{"formula": "melt-quenched amorphous silicon titanium phosphorus oxide (Ti/(Si+Ti+P) = 0.23, P/(Si+Ti+P) = 0.07)", "xc": "ML-r2SCAN+rVV10", "remark": "a learned potential made the glass", "formation energy per atom [eV atom⁻¹]": -2.98}
{"formula": "amorphous Nb93B7 oxynitride with 29% N", "xc": "ML-r2SCAN+rVV10", "remark": "a learned potential made the glass", "formation energy per atom [eV atom⁻¹]": -2.33}
{"formula": "melt-quenched amorphous Si-As-Ta (32 at.% As and 15 at.% Ta, balance Si)", "xc": "ML-r2SCAN+rVV10", "remark": "a learned potential made the glass", "formation energy per atom [eV atom⁻¹]": 0.02}
{"formula": "melt-quenched amorphous AlZrON (34.2 at.% Al, 7.5 at.% Zr, 41.9 at.% O and 16.3 at.% N)", "xc": "ML-r2SCAN+rVV10", "remark": "a learned potential made the glass", "formation energy per atom [eV atom⁻¹]": -2.72}
{"formula": "amorphous Si64Ni29Ta7 oxide", "xc": "ML-r2SCAN+rVV10", "remark": "a learned potential made the glass", "formation energy per atom [eV atom⁻¹]": -2.73}
{"formula": "melt-quenched amorphous yttrium strontium lanthanum oxide (Sr/(Y+Sr+La) = 0.23, La/(Y+Sr+La) = 0.21)", "xc": "ML-r2SCAN+rVV10", "remark": "a learned potential made the glass", "formation energy per atom [eV atom⁻¹]": -3.59}
{"formula": "amorphous Al41Mg35P24 oxide", "xc": "ML-r2SCAN+rVV10", "remark": "a learned potential made the glass", "formation energy per atom [eV atom⁻¹]": -2.98}
{"formula": "melt-quenched amorphous tin tantalum oxide (Sn0.76Ta0.24O2.12)", "xc": "ML-r2SCAN+rVV10", "remark": "a learned potential made the glass", "formation energy per atom [eV atom⁻¹]": -2.06}